# Approximate values from a learned model for known or invented materials (not simulated directly)

formula & symmetry & case & functional & remark & result \\
\hline
GaAs0.875P0.125/Al0.75Ga0.25As0.875P0.125 heterostructure on AlAs(001) & - & - & ML-HSE06 + SOC & this method failed a lab check & conduction band offset ΔE_c (positive if lower in GaAs0.875P0.125) 0.13 eV \\
amorphous AlSiYOxNy (Al:Si:Y = 64:25:11, O:N = 95:5) & - & - & ML-DFT (r2SCAN) & a learned potential made the glass & formation energy E_f -3.03 eV per atom \\
Mg3UNi3Ge & R-3m & - & ML-DFT (r2SCAN) & - & K_0 94 GPa \\
triclinic O3 P1 Rh1 S1 & No. 2 & - & ML-r2SCANh & - & E_form -1.46 eV per atom \\
Ti10Si7 & P-31m & - & ML-DFT (r2SCAN) & - & K_0 149 GPa \\
triclinic In1 Li1 S5 Zn3 & No. 1 & neutral S vacancy defect (VS), sulfur chemical potential at its upper limit & ML-DFT (r2SCAN) & - & ΔE_f 2.74 eV \\
monoclinic Hf5 P6 Sc1 & No. 12 & - & ML-DFT (r2SCAN) & - & E_form -1.45 eV per atom \\
amorphous Zn0.61Ta0.27Ge0.12O1.525 & - & - & ML-DFT (r2SCAN) & a learned potential made the glass & zero-frequency dielectric constant 14.7 \\
monolayer MoSi2N4 on Ag(100) & - & - & ML-r2SCAN+rVV10 with HSE06 band edges & this method failed a lab check & barrier height Φ_Bn 0.09 eV \\
amorphous Si67La25Nb8 oxynitride with 37% N & - & - & ML-DFT (r2SCAN) & a learned potential made the glass & zero-frequency dielectric constant 12.5 \\
IrO2(110)/1L α-In2Se3 (octahedral In down) junction & - & - & ML-r2SCAN+rVV10 & - & ideal work of separation (unrelaxed) 0.96 J m-2 \\
Al0.125Ga0.875As0.5625Sb0.4375/In0.1875Al0.8125As0.5625Sb0.4375 heterostructure on InP(001) & - & - & ML-HSE06 + SOC & this method failed a lab check & valence band offset ΔE_v (positive if lower in In0.1875Al0.8125As0.5625Sb0.4375) 0.28 eV \\